Approximate values: calculated results with some random noise added.

The predicted conduction offset (film less substrate) for Ba2ZrO4(110) [I4/mmm]/Nb2O5(100) [C2/c], using approximate r²SCAN+rVV10 with HSE06 band edges, is 0.91 eV.
The approximate HSE06 + spin-orbit coupling prediction for the electron barrier from the first layer into the second of the SiGe (Ge fraction 0.4375)/Si heterojunction (substrate: Si0.75Ge0.25(001)) is -0.31 eV.
Using approximate r²SCAN+rVV10 with HSE06 band edges, we find that the electron barrier from the lower sheet into the upper for the 2D heterostructure PtSe2/In2Se3-tet is -0.6 eV.
The approximate r2SCAN value of the solute-vacancy binding energy (positive if they attract) for diffusion of the Mo_Ag-V_Ag complex in metallic silver is about 0.0 eV.
According to approximate r²SCAN+rVV10 with HSE06 band edges, the electron barrier for a Tl(10-11) [P6_3/mmc] contact to RbSmS2(0001) [R-3m] (remark: this method failed a lab check: a barrier's change between two metals on one substrate; 4f levels left out) equals 2.6 eV.
Property: electron barrier; system: Fm-3m PtSn2(111) on R3m InSe(0001) (remark: this method failed a lab check: a barrier's change between two metals on one substrate); approximate r²SCAN+rVV10 with HSE06 band edges value: -0.3 eV.
For Ti with Ag in solid solution (750 K), we find the approximate r2SCAN segregation energy at the deepest site to be -0.19 eV.
Q: What is the approximate r²SCAN+rVV10 with HSE06 band edges valence offset (film less substrate) for C(111) [Fd-3m]/TiO2(110) [P4_2/mnm]? A: 1.65 eV.
The transition level above valence band (+2/0) that approximate r2SCAN assigns to Y on Ca's site next to Y on Ca's site in CaF2 (Fm-3m) (remark: the host may rearrange around Y_Ca–Y_Ca(0)) is about 6.74 eV.
For the AlAsP (P fraction 0.1875)/GaAsP (P fraction 0.125) heterojunction (substrate: GaAs(001)), the approximate HSE06 + spin-orbit coupling hole barrier from the first layer into the second is -0.59 eV.
Next is the β-Ga2O3/β-Al0.5In0.25Ga1.25O3 heterojunction (substrate: β-Ga2O3(−201)) (remark: this method failed a lab check: barrier for holes), where approximate dielectric-dependent hybrid + spin-orbit coupling puts the hole barrier from the first layer into the second at about -0.1 eV.
The value we adopt for the approximate r²SCAN+rVV10 work of separation of Ba2CaWO6(110) [I4/m] covered by BaMg2Bi2(0001) [P-3m1] is 1.2 J/m².
What does approximate r²SCAN+rVV10 with HSE06 band edges give for the electron barrier of SnO2-terminated BaSnO3(001) with an Au(111) overlayer? 0.65 eV.
For a system consisting of the vacancy-vacancy pair (V_O–V_Si) in zircon-type hafnium(IV) silicate (remark: the host may rearrange around v_O–v_Si(+1); v_O–v_Si can rearrange into a lower defect), the approximate HSE06 metastable transition level above valence band (+1/0) is 2.99 eV.
The approximate r²SCAN (VASP, relaxed) number for the segregation energy from the bulk of Sb for Si in plane 2 (site 4, with 1 Ni, 2 Ge and 2 Si as neighbours) at a contact of amorphous Ni0.50(Si,Ge)0.50 on Si0.5Ge0.5, sample 4 is about -1.04 eV.
At the approximate HSE06 + spin-orbit coupling level, the shift of the electron barrier for Sb_Si at the a-Ti0.50(Si,Ge)0.50/Si0.5Ge0.5 contact (sample 7, plane 3, site 1, neighbours: 3 Ge, 1 Si) is about -1.02 eV.
This section concerns the Cu Σ5(210) grain boundary with S at interstitial site 1, whose segregation energy per defect in approximate HSE06 (Ansatz, on a learned potential's structure, mesh ang: 32) is -1.3 eV.
For Au(001) on ZrO2(−111) (baddeleyite structure) (remark: this method failed a lab check: a work of adhesion's change between two substrates), the approximate r²SCAN+rVV10 work of separation is 0.7 J/m².
